# Surrogate-model predictions for possibly hypothetical materials

[ML-HSE06 + spin-orbit coupling] Ge₀.₉₀₆₂₅Sn₀.₀₉₃₇₅/Si₀.₄₆₈₇₅Ge₀.₅₃₁₂₅ heterojunction, coherently strained to (001)-oriented Ge₀.₉Sn₀.₁ (remark: this method failed a lab check): VBO (Ge₀.₉₀₆₂₅Sn₀.₀₉₃₇₅ − Si₀.₄₆₈₇₅Ge₀.₅₃₁₂₅) = 0.27 eV
[ML-r²SCAN+rVV10 with HSE06 band edges] P312 SrGeTeO₆(11-22)/Ibam Na₃AgO₂(001) heterostructure: VBO (SrGeTeO₆ − Na₃AgO₂) = -3.32 eV
[ML-r²SCAN with HSE06 band edges] RuSi (P2₁3), substitutional arsenic impurity at the silicon site (AsSi), in the growth that favours it most (remark: further charges may be stable): defect formation energy E^f for a mid-gap Fermi level = 0.73 eV
[ML-DFT-r2SCAN] Ga₂NOSc₆ (Fmm2): predicted band gap = 0.00 eV
[ML-DFT-HSE06] Ag₂CdGeS₃Se (Cm), (010) surface, from the bulk band edges: ionisation energy = 6.41 eV
[ML-DFT-r2SCAN] TaSiMgOxNy glass (Ta:Si:Mg = 42:37:21, O:N = 77:23) (remark: a learned potential made the glass): energy of formation (E_form) = -2.44 eV atom⁻¹
[ML-r²SCAN with HSE06 band edges] BiS₄Sb (C2/c), substitutional copper impurity at the bismuth site (CuBi), in the growth that favours it most (remark: further charges may be stable): defect formation energy E^f for a mid-gap Fermi level = 0.90 eV
[ML-HSE06 + spin-orbit coupling] GaAs₀.₅Sb₀.₅/In₀.₅₆₂₅Al₀.₄₃₇₅As₀.₅₆₂₅Sb₀.₄₃₇₅ heterojunction, coherently strained to (110)-oriented Cd₀.₃₁₂₅Mg₀.₆₈₇₅S (remark: this method failed a lab check): CBO (In₀.₅₆₂₅Al₀.₄₃₇₅As₀.₅₆₂₅Sb₀.₄₃₇₅ − GaAs₀.₅Sb₀.₅) = -0.15 eV
[ML-HSE06 + spin-orbit coupling] GaAs₀.₅Sb₀.₅/In₀.₇₅Al₀.₂₅P heterojunction, coherently strained to (001)-oriented InP (remark: this method failed a lab check): CBO (In₀.₇₅Al₀.₂₅P − GaAs₀.₅Sb₀.₅) = 0.16 eV
[ML-r²SCAN+rVV10 with HSE06 band edges] R3m Sb₂TeSe₂(0001)/Fddd Ag₂SeO₄(011) heterostructure: VBO (Sb₂TeSe₂ − Ag₂SeO₄) = 0.94 eV
[ML-DFT-r2SCAN] Cs2TeBr2F4 (C2/c): predicted band gap = 3.57 eV
[ML-DFT-r2SCAN] K₂O₈PdSe₂ (P-1): effective mass (holes) = 12.7 m_e
[ML-r²SCAN+rVV10] KS (C2/c): formation energy = -1.10 eV atom⁻¹
[ML-r²SCAN with HSE06 band edges] TiIr3 on c-BN(110) (remark: this method failed a lab check): n-type Schottky barrier = 3.27 eV
[ML-DFT-r2SCAN] CrCu₄P₅Zr₃ (Cmce), (110) surface: vacuum work function = 4.29 eV
[an ML model of the study of a defect (r²SCAN, against HSE06's band edges)] ZnIn2SnO6 (R3), Mg on Sn's site (remark: further charges may be stable): defect formation energy for a midgap Fermi level, minimized over the allowed atomic chemical potentials = 3.02 eV
[ML-r²SCAN with HSE06's shift] Ge₀.₅₉Si₀.₀₆Se₀.₃₅ glass (remark: a learned potential made the glass; this method failed a lab check): predicted optical band gap E_g from the Tauc plot = 0.62 eV
[ML-HSE06 + spin-orbit coupling] In₀.₈₁₂₅Ga₀.₁₈₇₅As₀.₈₇₅Sb₀.₁₂₅/In₀.₃₁₂₅Al₀.₆₈₇₅Sb heterojunction, coherently strained to (001)-oriented In₀.₃₇₅Al₀.₆₂₅Sb (remark: this method failed a lab check): CBO (In₀.₃₁₂₅Al₀.₆₈₇₅Sb − In₀.₈₁₂₅Ga₀.₁₈₇₅As₀.₈₇₅Sb₀.₁₂₅) = 1.52 eV
[ML-r²SCAN+rVV10] In(101) on an YVO₄(110) (zircon type) substrate (remark: this method failed a lab check): work of separation = 0.42 J m⁻²
[ML-DFT-r2SCAN] Ge₀.₇₈Sc₀.₂₂O₁.₈₉ glass (remark: a learned potential made the glass): predicted E_g (with band tails) = 3.65 eV
[ML-r²SCAN+rVV10] amorphous La47B43Al10 oxide (remark: a learned potential made the glass): density ρ = 4.77 g/cm³
[ML-r²SCAN+rVV10] CuKNpS₃ (Cmcm), (001) surface, from the bulk band edges: ionisation energy = 4.96 eV
[ML-DFT-r2SCAN] MgPt2S (P63/mmc): formation energy = -0.57 eV atom⁻¹
[ML-r²SCAN+rVV10 with HSE06 band edges] Fm-3m Al(110) on top of P2₁3 ZrOS(110) (remark: this method failed a lab check): n-type Schottky barrier = 0.68 eV